Calculated results with some random noise added

At the approximate r2SCAN level, K atom at an interstitial site in the +1 charge state in AlN (P63mc) (wurtzite) (remark: r2SCAN's barrier changed by +0.34 eV from the smaller supercell to the larger, so it may not be converged in the cell's size) shows a diffusion barrier (within the (0 0 1) plane) of 0.75 eV.